{"formula": "In2AlNa12O6F9", "sg": "R-3m", "case": "In–Na antisite pair, charge: 0", "xc": "ML-DFT-r2SCAN", "site-exchange energy for two neighboring atoms [eV]": 0.99}
{"formula": "Tb4N2S3", "sg": "C2/m", "case": "N–S antisite pair, charge: 0", "xc": "ML-DFT-r2SCAN", "site-exchange energy for two neighboring atoms [eV]": 1.93}
{"formula": "Ga2Sn3", "sg": "P4/mbm", "case": "Ga–Sn antisite pair, charge: 0", "xc": "ML-DFT-r2SCAN", "site-exchange energy for two neighboring atoms [eV]": 0.22}
{"formula": "Sc3Ga6IrRuPt3", "sg": "C2/m", "case": "Ru and Ga on each other's sites, charge: 0", "xc": "ML-DFT-r2SCAN", "site-exchange energy for two neighboring atoms [eV]": 0.92}
{"formula": "Be2BaSb2", "sg": "Pnma", "case": "Sb–Be antisite pair, charge: 0", "xc": "ML-r2SCAN+rVV10", "site-exchange energy for two neighboring atoms [eV]": 3.77}
{"formula": "Fe3Cd2MgTe3O18", "sg": "P4mm", "case": "Fe–Cd antisite pair, charge: 0", "xc": "ML-r2SCAN+U", "site-exchange energy for two neighboring atoms [eV]": 0.80}
{"formula": "CoSnNbO6", "sg": "P-31c", "case": "Nb and Co on each other's sites, charge: 0", "xc": "ML-r2SCAN+U+rVV10", "site-exchange energy for two neighboring atoms [eV]": 1.17}
{"formula": "Fe6PdGe4", "sg": "R-3m", "case": "Fe–Ge antisite pair, charge: 0", "xc": "ML-DFT-r2SCAN", "site-exchange energy for two neighboring atoms [eV]": 1.31}
{"formula": "Nb2BaO4", "sg": "Pbcm", "case": "Nb–Ba antisite pair, charge: 0", "xc": "ML-DFT-r2SCAN", "site-exchange energy for two neighboring atoms [eV]": 8.15}
{"formula": "Al7Ag2Er3", "sg": "R-3m", "case": "Ag–Al antisite pair, charge: 0", "xc": "ML-DFT-r2SCAN", "site-exchange energy for two neighboring atoms [eV]": 0.58}
{"formula": "InCaAs3", "sg": "I4mm", "case": "In–As antisite pair, charge: 0", "xc": "ML-DFT-r2SCAN", "site-exchange energy for two neighboring atoms [eV]": 1.15}
{"formula": "CaMnTi", "sg": "Pnma", "case": "Mn and Ti on each other's sites, charge: 0", "xc": "ML-DFT-r2SCAN", "site-exchange energy for two neighboring atoms [eV]": 0.34}
{"formula": "NbHfN2", "sg": "Pbcm", "case": "Hf–Nb antisite pair, charge: 0", "xc": "ML-DFT-r2SCAN", "site-exchange energy for two neighboring atoms [eV]": 0.11}
{"formula": "NaMgH3", "sg": "Pnma", "case": "Mg and Na on each other's sites, charge: 0", "xc": "ML-DFT-r2SCAN", "site-exchange energy for two neighboring atoms [eV]": 1.08}
{"formula": "CdZn2Se3", "sg": "P3c1", "case": "Cd and Zn on each other's sites, charge: 0", "xc": "ML-r2SCAN+rVV10", "site-exchange energy for two neighboring atoms [eV]": -0.12}
{"formula": "MoPO3F", "sg": "P21/c", "case": "F and O on each other's sites, charge: 0", "xc": "ML-r2SCAN+rVV10", "site-exchange energy for two neighboring atoms [eV]": 1.56}
{"formula": "V2Si6AsSe6O12", "sg": "C2/c", "case": "V–Si antisite pair, charge: 0", "xc": "ML-r2SCAN+U", "site-exchange energy for two neighboring atoms [eV]": 2.05}
{"formula": "Y2LaGe2", "sg": "P-3m1", "case": "Y–Ge antisite pair, charge: 0", "xc": "ML-DFT-r2SCAN", "site-exchange energy for two neighboring atoms [eV]": 4.20}
{"formula": "CuZn3La3Ge4", "sg": "P6_3/mmc", "case": "Ge–Zn antisite pair, charge: 0", "xc": "ML-DFT-r2SCAN", "site-exchange energy for two neighboring atoms [eV]": 0.78}
{"formula": "TiRhGe", "sg": "P6_3/mmc", "case": "Ti–Ge antisite pair, charge: 0", "xc": "ML-DFT-r2SCAN", "site-exchange energy for two neighboring atoms [eV]": 1.51}
{"formula": "TiF2", "sg": "Fd-3m", "case": "F and Ti on each other's sites, charge: 0", "xc": "ML-DFT-r2SCAN", "site-exchange energy for two neighboring atoms [eV]": 3.95}
{"formula": "Al2Sc4LuCa", "sg": "P-6m2", "case": "Ca–Lu antisite pair, charge: 0", "xc": "ML-DFT-r2SCAN", "site-exchange energy for two neighboring atoms [eV]": 0.13}
{"formula": "Al4CO4", "sg": "Cmc2_1", "case": "C–O antisite pair, charge: 0", "xc": "ML-DFT-r2SCAN", "site-exchange energy for two neighboring atoms [eV]": 3.84}
{"formula": "Mo3Ga2O12", "sg": "Pbcn", "case": "Ga–Mo antisite pair, charge: 0", "xc": "ML-DFT-r2SCAN", "site-exchange energy for two neighboring atoms [eV]": 4.46}